According to ML-r2SCAN+rVV10 with HSE06 band edges, ScPt3 (111) [Pm-3m] deposited on molybdenum disulfide (0001) [P63/mmc] (remark: this method failed a lab check) has a Schottky barrier height for electrons of 0.51 eV.
According to ML-r2SCAN+rVV10 with HSE06 band edges, Co2MnAl (111) [Fm-3m] deposited on molybdenum ditelluride (0001) [P63/mmc] (remark: this method failed a lab check) has a Schottky barrier height for electrons of 0.39 eV.
At the ML-r2SCAN+rVV10 with HSE06 band edges level, FeNi3 (100) [Pm-3m] deposited on barium carbonate (100) [Pnma] (remark: this method failed a lab check) shows a Schottky barrier height for electrons of 2.51 eV.
According to ML-r2SCAN+rVV10 with HSE06 band edges, I41md NbP(001) on P4/mbm KAlF4(001) (remark: this method failed a lab check) has a Schottky barrier height for electrons of 4.41 eV.
According to ML-r2SCAN+rVV10 with HSE06 band edges, palladium (111) [Fm-3m] deposited on germanium dioxide (110) [P42/mnm] (remark: this method failed a lab check) has a Schottky barrier height for electrons of 0.63 eV.
At the ML-r2SCAN+rVV10 with HSE06 band edges level, P63/mcm Zr5Si3(10-10) on Pmn21 Ag3PSe4(010) (remark: this method failed a lab check) shows a Schottky barrier height for electrons of 0.72 eV.
According to ML-r2SCAN+rVV10 with HSE06 band edges, niobium nitride (10-10) [P-6m2] deposited on Zr3GeO8 (001) [I-42m] (remark: this method failed a lab check) has a Schottky barrier height for electrons of 2.46 eV.
At the ML-r2SCAN+rVV10 with HSE06 band edges level, Cu2SnTe3 (010) [Imm2] deposited on copper indium telluride (001) [I-42d] (remark: this method failed a lab check) shows a Schottky barrier height for electrons of 0.55 eV.